{"formula": "Pa-3 FeS2(100) on P4/mbm Hf3Ge2(100)", "xc": "ML-r2SCAN+rVV10", "remark": "this method failed a lab check", "work per unit area to separate the interface into two free surfaces [J m⁻²]": 3.00}
{"formula": "PrB6(111) (Pm-3m) covered by ScRh3(111) (Pm-3m)", "xc": "ML-r2SCAN+rVV10", "remark": "this method failed a lab check", "work per unit area to separate the interface into two free surfaces [J m⁻²]": 3.50}
{"formula": "B(11-20) (R-3m) covered by GaSb(110) (F-43m)", "xc": "ML-r2SCAN+rVV10", "remark": "this method failed a lab check", "work per unit area to separate the interface into two free surfaces [J m⁻²]": 1.70}
{"formula": "W(111) (Pm-3n) covered by TiIr3(111) (Pm-3m)", "xc": "ML-r2SCAN+rVV10", "remark": "this method failed a lab check", "work per unit area to separate the interface into two free surfaces [J m⁻²]": 6.02}
{"formula": "I41/amd HfSiO4(110) on R-3m NaRhO2(10-14)", "xc": "ML-r2SCAN+rVV10", "remark": "this method failed a lab check", "work per unit area to separate the interface into two free surfaces [J m⁻²]": 1.10}
{"formula": "BiTaO4(010) (Pnna) covered by CaF2(111) (Fm-3m)", "xc": "ML-r2SCAN+rVV10", "remark": "this method failed a lab check", "work per unit area to separate the interface into two free surfaces [J m⁻²]": 0.28}
{"formula": "SrSn(010) (Cmcm) covered by FePt(101) (P4/mmm)", "xc": "ML-r2SCAN+rVV10", "remark": "this method failed a lab check", "work per unit area to separate the interface into two free surfaces [J m⁻²]": 1.73}
{"formula": "GaAs(110) (F-43m) covered by BaMg2P2(0001) (P-3m1)", "xc": "ML-r2SCAN+rVV10", "remark": "this method failed a lab check", "work per unit area to separate the interface into two free surfaces [J m⁻²]": 0.74}